A fitted model's guesses (not first-principles results)

When tetragonal Mn2Au(001) on a cubic PtAl(110) substrate, coincidence cell 2 is calculated with ML-r2SCAN+rVV10 (remark: this method failed a lab check), the work of separation (WoS) is 3.31 J m-2. We ran ML-r2SCAN+rVV10 on Fm-3m Al(100) on I4/mcm Mo5Si3(110) (remark: this method failed a lab check) and found that its work of separation (WoS) is 3.58 J m-2. We ran ML-r2SCAN+rVV10 on PbFCl-type CaHBr(001) on a cubic BaSnO3(100) substrate, coincidence cell 2 (remark: this method failed a lab check) and found that its work of separation (WoS) is 0.35 J m-2. When cubic LaMg2(111) on an orthorhombic Cu3Sn(001) substrate is calculated with ML-r2SCAN+rVV10 (remark: this method failed a lab check), the work of separation (WoS) is 2.25 J m-2. When hexagonal Hf2S(0001) on a cubic ZnGa2O4(111) substrate is calculated with ML-r2SCAN+rVV10 (remark: this method failed a lab check), the work of separation (WoS) is 3.80 J m-2. We ran ML-r2SCAN+rVV10 on hexagonal CaIn2P2(0001) on a β-SiB3(100) substrate (remark: this method failed a lab check) and found that its work of separation (WoS) is 2.62 J m-2. When hexagonal Be(0001) on a cubic BaSnO3(110) substrate, coincidence cell 2 is calculated with ML-r2SCAN+rVV10 (remark: this method failed a lab check), the work of separation (WoS) is 2.18 J m-2. When δ-NbN(100) on a cubic GaAs(100) substrate, coincidence cell 2 is calculated with ML-r2SCAN+rVV10 (remark: this method failed a lab check), the work of separation (WoS) is 1.31 J m-2.